Estimates, from a fitted model

For each compound: ML-estimated hardness [GPa]; ML-estimated shear modulus G [GPa]; ML-estimated volume modulus [GPa]
Co0.3Mn2.36Pt5B2 | 5.6 71 221
RuNbTiVTa | 6.5 73 202
Al5CoCuFeCaPd | 7.3 58 110
MoC | 23.0 240 351
SbS | 1.00 16 26.8
SnDyCuS3 (#62) | 2.16 28 53
Bi1.8Te3As0.2 | 0.90 19 36.2
Hf3GeSn2 | 4.55 61 127
Pr3Al0.75Si0.25Nd | 1.54 19 40.9
Ti0.82Ta0.092Nb0.008Al1.08 | 4.44 75 115
YRuB4 | 21.2 160 219
Zr0.12Ta0.88B2 | 26.7 230 313
BeP2Sn | 8.1 52 80
Pd0.192Pt0.768Fe0.02Bi1.02Ag0.03Se0.94S0.02 | 3.12 29 92
La2.3Ho0.7NbO7 | 6.6 68 120
SnC (P63mc) | 12.4 90 136